Estimates, from a fitted model

# ML-estimated Young's modulus [GPa]; ML-estimated bulk modulus [GPa]
Rb4Si24: 127 82
Ni0.14Pd0.86: 153 190
GdLu2TaS7: 99 78
Er2Sn6Lu2Fe2O21: 216 200
Ce7Ni4.2Ge3.8In6: 95 75
BeLi: 49.4 34.5
PrAs2C: 89 78
TbPt2C2: 143 183
Ba4CN4 (space group Pnma): 40.7 43.5
AgSnN: 79 67
ZrFe1.94Co0.06: 184 144
Pt5GeNi5: 195 238
Ta7Ni7.3Ge0.7In6: 179 166
Ta0.4V0.6C: 492 305
TiGa2: 177 108
Fe2Zr0.49W0.51: 239 212
Co0.61Fe3.39N: 162 157
V0.53Mo0.47B2: 537 270
Tm6Mo2O15: 177 143
Y3Se2O4: 106 92
DyLaTa: 62 55
Nb7Fe6: 227 211
Fe0.98Co0.02Pt: 232 217
Ge0.8Sn0.2: 95 70
Na2Se1.75S3.25: 23.5 18.7
HfScZrIrVC5 (space group Fm-3m): 357 246
TaC0.4871O0.5069: 358 288
Al0.0148Cu0.0001SiC1.017 (space group P63mc): 417 213
Ti0.81Y0.19S1.971: 74 57
ordered Nb0.5Ta0.5FeO4: 213 200
Sr2Ga2Se5: 54 43.6
Ti3Zr2Zn3N2: 232 146